Machine-learning estimates, not calculations

- Ni(001) on a PbWO<sub>4</sub>(001) substrate: estimated r²SCAN+rVV10 (remark: this method failed a lab check: a work of adhesion's change between two substrates) ideal work of separation (W<sub>sep</sub>) 1.34 J/m²